Estimates, from a fitted model

Columns: ML-estimated atomic volume Ω [Å³]; ML-estimated formation enthalpy [eV/atom]; ML-estimated bulk modulus [GPa]; ML-estimated thermal conductivity [W/(cm K)]
BBi$_4$Br$_3$C$_2$ is 27.4 -0.03 22.5 0.0116
Mn0.84Ta0.1275Cr2.01Te0.0225 is 12.33 -0.03 177 0.078
C$_6$H$_{11}$SGe is 10.55 -0.06 8.3 0.0213
B$_2$Ru$_{0.8}$Fe$_{0.2}$In$_5$P$_2$ is 18.90 -0.14 89 0.0254
Na4Mg2ZnSe2O8 is 12.74 -1.94 62 0.0164
PtCeSb$_3$ is 25.2 -0.83 91 0.0183
V$_4$Sr$_7$O$_{12}$ is 13.51 -2.90 122 0.0433
CdSb$_2$F$_{12}$ is 14.18 -2.35 24.3 0.0167
IrSn$_3$Pr$_6$ is 29.2 -0.81 59 0.0095
Ir$_2$Ni$_2$MnKF$_{15}$ is 13.44 -2.11 36.0 0.0182
NbMnAs2 is 17.04 -0.57 111 0.094
CoKP$_5$H$_{16}$O$_{22}$ is 10.08 -1.68 30.1 0.0184
NiTiZrCaO$_6$ is 11.18 -3.05 160 0.0236
calcium selenite (CaSeO$_3$) is 14.19 -2.12 61 0.0217
BaTbTa2AsPb2 is 25.5 -0.53 70 0.0354
C$_3$CuH$_5$N$_4$Se is 11.09 0.11 17.0 0.0177